Surrogate-model predictions

1. ferroelectric orthorhombic HfO2, one Ti atom in place of a host Hf atom directly beside Fe at a site normally held by Hf: ML-HSE06 (remark: shallow levels aren't counted) ε(-2/-3) − E_V 4.08 eV